Approximate values from a learned model for known or invented materials (not first-principles results)

With ML-DD-RSH-CAM, we obtain for an oxygen vacancy (V_O) in Mg₂OS (I4̄2d, #122) (remark: further charges may be stable) a charge-state transition level (0/-1) referenced to the VBM of 5.57 eV.